rhombohedral CaIn4P4Te (11-20) surface (R3m) | ML-r2SCAN+rVV10 | ionization potential (IP) 5.02 eV
BaSnO3 (Pnma), (011) surface | ML-r2SCAN+rVV10 | ionization potential (IP) 4.78 eV
monoclinic Li4PtHfO6 (210) surface (C2) | ML-r2SCAN meta-GGA | ionization potential (IP) 5.06 eV
cubic RhPS (100) surface (P2_13) | ML-r2SCAN+rVV10 | ionization potential (IP) 5.30 eV
monoclinic Cu3TiO4 (40-1) surface (C2/m) | ML-r2SCAN meta-GGA | ionization potential (IP) 5.16 eV
tetragonal Sr4SnSb4 (110) surface (P4_2/nmc) | ML-r2SCAN+rVV10 | ionization potential (IP) 3.62 eV
tetragonal PtRuO4 (310) surface (I4_1md) | ML-r2SCAN meta-GGA | ionization potential (IP) 5.95 eV
n = 2 Ruddlesden–Popper Ba3Hf2S7 (001) surface | ML-r2SCAN meta-GGA | ionization potential (IP) 4.46 eV